Machine-learning estimates for possibly hypothetical materials (not simulated directly)

At the ML-r2SCAN level, triclinic Tm7ZnCo9CN14 (10-2) (space group P1, #1) shows an adsorption energy of COOH by r2SCAN of -1.9 eV.

At the ML-r2SCAN+rVV10 level, monolayer antimonene on Mo(111) shows a unrelaxed work of separation of 4.1 J/m².

At the ML-r2SCAN+rVV10 with HSE06 band edges level, Pm-3m Ba3SnO(100) on C2/m Al2O3(100) (remark: this method failed a lab check) shows an electron barrier of 1.7 eV.

At the ML-r2SCAN level, orthorhombic calcium tungstate (CaWO4) (space group Pbcn, #60) (evaluated at temperature T = 300 K) shows an isotopically pure lattice thermal conductivity of 2.7 W/(m K).

At the ML-r2SCAN with HSE06 band edges level, an osmium dopant on a boron site in aragonite-type praseodymium borate (in the growth environment that most promotes this defect) (remark: further charges may be stable) shows a formation energy with Fermi level in mid gap of 2.7 eV.

At the ML-r2SCAN+rVV10 level, monoclinic Cs3Sr2PaTe6 (space group C2/m, #12) shows a formation energy of -1.5 eV/atom.

According to ML-r2SCAN+rVV10, Fe(110) on a MoO2(010) substrate (remark: this method failed a lab check) has a work of separation of 2.7 J/m².

At the ML-r2SCAN+rVV10 level, fcc Cu(100) with a NiAs-type RhTe(10-10) overlayer, lattice match 2 (remark: this method failed a lab check) shows a work of separation of 1.8 J/m².

At the ML-r2SCAN+rVV10 level, RuAl(110) on a LiTaO3(11−20) substrate (remark: this method failed a lab check) shows a work of separation of 1.6 J/m².

According to ML-r2SCAN, monoclinic FeCo4Ga (201) (space group C2/m, #12) has a work function of 4.6 eV.

According to ML-r2SCAN, trigonal RaFeSi (space group P3m1, #156) has a plasma frequency of 2.1 eV.

At the ML-r2SCAN+rVV10 level, the YTe3 bilayer (remark: this method failed a lab check) shows a work of separation of 0.38 J/m².

According to ML-r2SCAN with HSE06 band edges, Sn on Sb's site in Li3Zn2SbO6 (space group C2/m) (remark: further charges may be stable) has a transition level above valence band (0/-1) of 1.1 eV.

According to ML-r2SCAN+rVV10, amorphous SiO2–La2O3–CaO (62.9 mol% SiO2, 12.4 mol% La2O3, 24.7 mol% CaO) (remark: a learned potential made the glass) has a density of 3.6 g/cm³.

At the ML model of a dielectric-dependent hybrid with spin–orbit coupling level, the CaxPb1−xSnO3 (x = 0.5)/BaSnO3 heterojunction (substrate: LaAlO3(001)) (remark: this method failed a lab check) shows an electron barrier from the first layer into the second of -1.2 eV.

At the ML-r2SCAN level, amorphous Si64Al36 oxynitride with 7% N (remark: a learned potential made the glass) shows a formation energy of -2.8 eV/atom.